{"formula": "Zr3Ba4O10", "sg": "I4/mmm, no. 139", "case": "(100) surface, from the bulk band edges", "xc": "ML-HSE06", "E_vac − E_VBM [eV]": 5.28}
{"formula": "Ba2N2S", "sg": "C2/c, no. 15", "case": "(010) surface, from the bulk band edges", "xc": "ML-HSE06", "E_vac − E_VBM [eV]": 2.85}
{"formula": "La12Sb3PO28", "sg": "C2/m, no. 12", "case": "(010) surface, from the bulk band edges", "xc": "ML-r2SCAN", "E_vac − E_VBM [eV]": 4.45}
{"formula": "Cs2CdI4", "sg": "P21/m", "case": "(010) surface, from the bulk band edges", "xc": "ML-r²SCAN+rVV10", "E_vac − E_VBM [eV]": 6.11}
{"formula": "BaBeF4", "sg": "Pnma, no. 62", "case": "(210) surface, from the bulk band edges", "xc": "ML-HSE06", "E_vac − E_VBM [eV]": 10.27}
{"formula": "Ca7ZrAl6O18", "sg": "R-3, no. 148", "case": "(0001) surface, from the bulk band edges", "xc": "ML-r2SCAN", "E_vac − E_VBM [eV]": 5.42}
{"formula": "LuCs3Se3", "sg": "P213, no. 198", "case": "(210) surface, from the bulk band edges", "xc": "ML-HSE06", "E_vac − E_VBM [eV]": 4.24}
{"formula": "AgMnP2O8", "sg": "C2/m, no. 12", "case": "(201) surface, from the bulk band edges", "xc": "ML-r2SCAN", "E_vac − E_VBM [eV]": 7.89}
{"formula": "Sc4Ti3O12", "sg": "P1", "case": "(1-10) surface, from the bulk band edges", "xc": "ML-HSE06", "E_vac − E_VBM [eV]": 7.71}
{"formula": "NaCa(BF4)(SO4)", "sg": "I-4m2", "case": "(116) surface, from the bulk band edges", "xc": "ML-r²SCAN+rVV10", "E_vac − E_VBM [eV]": 8.05}
{"formula": "BaPd2S3", "sg": "P41212", "case": "(101) surface, from the bulk band edges", "xc": "ML-HSE06", "E_vac − E_VBM [eV]": 4.85}
{"formula": "BeB2O4", "sg": "Pmn21, no. 31", "case": "(210) surface, from the bulk band edges", "xc": "ML-r2SCAN", "E_vac − E_VBM [eV]": 8.40}